## rhombohedral Sb₁₀Se₃ (space group #166), (101̄4) face
ML-r2SCAN+rVV10 results
surface energy γ: 0.5 J/m^2

## Ho2ScAl8Au3 (space group P4/nmm)
ML-DFT (PBEsol) results
formation enthalpy: -0.6 eV atom⁻¹

## P4/nmm BaHfN₂(001)/F4̄3m gallium arsenide (100) interface, fit 4
ML-r2SCAN+rVV10 results
remark: this method failed a lab check
W_sep: 1.3 J/m^2

## 1L-GaS/vanadium ditelluride interface
ML-r2SCAN+rVV10 results
unrelaxed interfacial cleavage energy: 0.3 J/m^2

## trigonal BiGaTeO₆ (space group #149), nitrogen incorporated on the oxygen sublattice (NO), in the growth limit that most favours this defect
ML-r2SCAN with HSE06 band edges results
remark: further charges may be stable
defect formation energy at mid-gap: 3.4 eV

## amorphous Si77Ta23 oxynitride with 29% N
an ML model of a learned potential results
dens.: 3.8 g/cm3

## TiAl3 on CdSe(000-1)
ML-r2SCAN with HSE06 band edges results
remark: this method failed a lab check
n-type Schottky barrier: 0.0 eV

## Sc3V4Cr2AgO15 (space group I4mm)
ML-HSE06 hybrid DFT results
estimated bandgap: 2.0 eV

## I4/mcm dinickel boride (101) contact to P4₂/mnm manganese dioxide (110)
ML-r2SCAN+rVV10 with HSE06 band edges results
remark: this method failed a lab check
n-type Schottky barrier: 0.3 eV

## Ag3In(IO3)6 (space group P-1), Ag and In on each other's sites, charge: 0
ML-r2SCAN meta-GGA results
close anti-site pair energy: 1.0 eV

## β-Ga₁.₂₅Al₀.₇₅O₃–β-Al₁.₅In₀.₂₅Ga₀.₂₅O₃ heterointerface grown on β-Al₀.₂₅In₀.₂₅Ga₁.₅O₃(001)
an ML model of a dielectric-dependent hybrid with spin–orbit coupling results
remark: this method failed a lab check
E_v(β-Al₀.₇₅Ga₁.₂₅O₃) - E_v(β-Al₁.₅In₀.₂₅Ga₀.₂₅O₃): 0.3 eV

## Ia3̄ lanthanum oxide (110)/I4̄2d silver gallium oxide (101) interface
ML-r2SCAN+rVV10 results
remark: this method failed a lab check
W_sep: 1.7 J/m^2

## orthorhombic SnCu₂O₄ (space group #69), temperature: 300
ML-r2SCAN meta-GGA results
directionally averaged lattice thermal conductivity κ_l at room temperature for a monoisotopic composition (Peierls–Boltzmann equation, r2SCAN): 17 W/(m·K)

## cubic Ti₃HfN (space group #221)
ML-r2SCAN meta-GGA results
plasma frequency ω_p: 3.7 eV

## non-crystalline Se-Te-Ge-Si (29 at.% Te, 23 at.% Ge and 17 at.% Si, balance Se)
an ML model of a learned potential results
dens.: 4.3 g/cm3

## tetragonal Nb₂RhSi₂ (space group #127), (101) face
ML-RPBE results
H adsorption energy (RPBE): -0.6 eV

## rhombohedral Ba₈Rh₃F (space group #166)
ML-r2SCAN+rVV10 results
estimated bandgap: 0.0 eV

## triclinic Si₂AsWO₂ (space group #2)
ML-r2SCAN and r2SCAN+rVV10 results
high-frequency dielectric constant: 9

## cubic GdCl₄ (space group #215), (110) face
ML-r2SCAN+rVV10 results
surface energy γ: 0.2 J/m^2

## orthorhombic Sr₂CoPt₂Au₂ (space group #65), (010) face
ML-BEEF-vdW, on RPBE's structures results
adsorption energy ΔE_S calculated with the BEEF-vdW functional: -1.5 eV

## tetragonal C₃H₂O₄ (space group #92)
ML-r2SCAN+rVV10 results
hole effective mass: 9 m₀

## Zn(0001) on SrO(110) (rock salt structure)
ML-r2SCAN+rVV10 with HSE06 band edges results
n-type Schottky barrier: 1.5 eV

## monoclinic Ba₂CaO₃ (space group #12), (111̄) face
ML-r2SCAN+rVV10 results
E_vac − E_VBM: 3.2 eV

## cubic strontium oxyorthosilicate (space group #215)
ML-r2SCAN meta-GGA results
static relative permittivity: 12